Surrogate-model predictions for known or invented materials (not calculations):

| Compound | Theory | Remark | Density [g/cm³] |
|---|---|---|---|
| amorphous As80Si20 oxide | ML-r2SCAN+rVV10 | a learned potential made the glass | 3.7 |
| amorphous 82Ta2O5–11Sc2O3–7P2O5 (mol%) | ML-r2SCAN+rVV10 | a learned potential made the glass | 6.9 |
| amorphous 49.2In2O3–43.8SnO2–7Ga2O3 (mol%) | ML-r2SCAN+rVV10 | a learned potential made the glass | 6.7 |
| amorphous 65SiO2–33.5ZrO2–1.5B2O3 (mol%) | ML-r2SCAN+rVV10 | a learned potential made the glass | 3.1 |
| amorphous 57.1HfO2–25.7Al2O3–17.1La2O3 (mol%) | ML-r2SCAN+rVV10 | a learned potential made the glass | 6.7 |
| amorphous 54ZrO2–46SiO2 (mol%) | ML-r2SCAN+rVV10 | a learned potential made the glass | 3.9 |
| amorphous 54.7B2O3–16.2Al2O3–29.1SiO2 (mol%) | ML-r2SCAN+rVV10 | a learned potential made the glass | 2.1 |
| amorphous Ti46La39Nb8Hf7 oxide | ML-r2SCAN+rVV10 | a learned potential made the glass | 5.5 |
| a-Si0.72Al0.28O0.744N0.744 | ML-r2SCAN+rVV10 | a learned potential made the glass | 2.9 |
| a-Si0.78Zr0.14B0.08O0.692N0.845 | ML-r2SCAN+rVV10 | a learned potential made the glass | 3.1 |
| amorphous Ni48Pt33B19 | ML-DFT-r2SCAN | a learned potential made the glass | 13.5 |
| amorphous Co52B33Fe15 alloy | ML-DFT-r2SCAN | a learned potential made the glass | 7.8 |
| amorphous Si46As11Te22Se21 | ML-r2SCAN+rVV10 | a learned potential made the glass | 3.8 |
| amorphous Sb45In11Ga6Se38 | ML-r2SCAN+rVV10 | a learned potential made the glass | 5.7 |
| a-Si16As12Ge21Te51 | ML-r2SCAN+rVV10 | a learned potential made the glass | 4.9 |
| amorphous 62TiO2–17Al2O3–21.1GeO2 (mol%) | ML-r2SCAN+rVV10 | a learned potential made the glass | 3.8 |
| a-W38Mo25Te37 | ML-DFT-r2SCAN | a learned potential made the glass | 10.7 |
| amorphous Hf43Y34Zr23 oxynitride with 51% N | ML-r2SCAN+rVV10 | a learned potential made the glass | 7.2 |
| amorphous Hf67Si18Al15 oxynitride with 50% N | ML-r2SCAN+rVV10 | a learned potential made the glass | 8.1 |
| a-Nb21S79 | ML-r2SCAN+rVV10 | a learned potential made the glass | 3.0 |
| amorphous K13Se61S26 | ML-r2SCAN+rVV10 | a learned potential made the glass | 3.7 |
| a-As22Ge6S72 | ML-r2SCAN+rVV10 | a learned potential made the glass | 2.7 |
| amorphous 71HfO2–21SiO2–8MgO (mol%) | ML-r2SCAN+rVV10 | a learned potential made the glass | 7.6 |
| amorphous In28Ti72 alloy | ML-r2SCAN+rVV10 | a learned potential made the glass | 5.6 |